Note: every value here is a machine-learned estimate of the named method's result; none was calculated or measured. Some random noise has been added.

The association energy (energy released on pairing, with all species neutral) obtained with ML-predicted HSE06 for Ga at a site normally held by Si and Ba substituting for Ge on neighbouring sites in SiGe is 1.0 eV.
The ML-predicted HSE06 pair binding strength (energy by which the neutral pair lies below its separate neutral constituents) for an extra Ni atom between lattice sites paired with the Cr_Si substitutional defect at nearest-neighbour distance in SiGe, ordered as zinc blende (the real alloy is random) is about 1.96 eV.
We report the ML-predicted HSE06 pair dissociation energy (energy needed to split the neutral pair into isolated neutral defects) for Mn at an interstitial site directly beside Nb on the Si sublattice in silicon as 1.20 eV.
In the ML-predicted r2SCAN description of the Be_Si substitutional defect sitting between the Rh2Ge (Co2Si type) film and the Si(001) surface (remark: an idealized interface), the segregation energy per atom (most stable interface position minus a position inside the semiconductor) is -2.02 eV.
For a system consisting of the nearest-neighbour pair of Fe at a site normally held by Ge and Pt at an interstitial site in germanium, the ML-predicted HSE06 neutral-pair binding energy (positive when the pair is more stable than its separate neutral parts) is 1.8 eV.
